Values estimated by a neural network (not first-principles results)

Sr3Ge6O9N4 [P3] (at 300 K) was studied in ML-r²SCAN, where its mode-heat-capacity-weighted average anharmonic linewidth as a percentage of frequency equals 4.5.